Surrogate-model predictions

surrogate r2SCAN+rVV10 gives a Ti(0001) (P63/mmc)/Co2B(211) (I4/mcm) stack a work of separation of 5.37 J/m². surrogate r2SCAN+rVV10 predicts that a WC(10-10) (P-6m2)/MoO2(101) (P42/mnm) stack has a work of separation of 2.49 J/m². surrogate r2SCAN+rVV10 gives Fm-3m HoTe(100) on I-42d CdSiAs2(101) (remark: this method failed a lab check: work of separation) a work of separation of 0.74 J/m². surrogate r2SCAN+rVV10 gives a Rh2O3(010) (Pbcn)/Bi2O2Te(112) (I4/mmm) stack a work of separation of 1.49 J/m². surrogate r2SCAN+rVV10 gives Pbcn W2C(111) on I4/mmm VNi3(001) a work of separation of 5.12 J/m². surrogate r2SCAN+rVV10 gives a NdGa2(10-11) (P6/mmm)/OsAl2(110) (I4/mmm) stack (remark: this method failed a lab check: work of separation) a work of separation of 2.69 J/m². surrogate r2SCAN+rVV10 gives P63/mmc AgAlO2(10-10) on P-3m1 Ba3MgNb2O9(10-12) a work of separation of 1.15 J/m². surrogate r2SCAN+rVV10 gives I4/mmm Ca4Sb2O(001) on Pnnm CaBr2(010) a work of separation of 0.23 J/m².